Estimated by a model fitted to DFT

estimated r2SCAN+rVV10 gives MoSi2 (001) (I4/mmm) on a Mo3Ga (110) (Pm-3n) substrate a work per unit area to separate the interface into two free surfaces of 4.92 J/m².

estimated r2SCAN+rVV10 gives K2Se3 (100) (Cmc2_1) on a HfSe3 (10-1) (P2_1/m) substrate a work per unit area to separate the interface into two free surfaces of 0.36 J/m².